Surrogate-model predictions

{"compound": "Ti2GaC(0001) (P63/mmc) with a PrMg2(111) (Fd-3m) overlayer", "method": "surrogate r2SCAN+rVV10", "work of interfacial separation [J m⁻²]": 2.8}
{"compound": "BaPdS2(110) (Cmcm) with a Cu(110) (Fm-3m) overlayer", "method": "surrogate r2SCAN+rVV10", "remark": "this method failed a lab check: work of separation", "work of interfacial separation [J m⁻²]": 1.2}
{"compound": "ZnF2(110)/Pt(111) interface", "method": "surrogate r2SCAN+rVV10", "remark": "this method failed a lab check: a work of adhesion's change between two substrates", "work of separation (WoS) [J m⁻²]": 0.6}
{"compound": "HfB2(10-11) (P6/mmm) with a Ta2Ni(110) (I4/mcm) overlayer", "method": "surrogate r2SCAN+rVV10", "work of interfacial separation [J m⁻²]": 5.1}
{"compound": "CuFeO2(01-12) (R-3m) with an Ir(100) (Fm-3m) overlayer", "method": "surrogate r2SCAN+rVV10", "remark": "this method failed a lab check: work of separation", "work of interfacial separation [J m⁻²]": 2.4}
{"compound": "GdTaO4(010) (P2/c) with a Bi2O2Te(101) (I4/mmm) overlayer", "method": "surrogate r2SCAN+rVV10", "work of interfacial separation [J m⁻²]": 0.4}
{"compound": "AgCuS(010) (Cmcm) with a Zn2SnO4(010) (Imma) [spinel (110)] overlayer", "method": "surrogate r2SCAN+rVV10", "work of interfacial separation [J m⁻²]": 1}
{"compound": "LaRh2(111) (Fd-3m) with a NdTe(100) (Fm-3m) overlayer", "method": "surrogate r2SCAN+rVV10", "work of interfacial separation [J m⁻²]": 1.9}